Surrogate-model predictions for known or invented materials (not calculations).

Q: What does ML-DFT (r2SCAN) give for a-Zr0.52Bi0.36Hf0.12O1.82 (remark: a learned potential made the glass)?
A: The static k value is 24.9.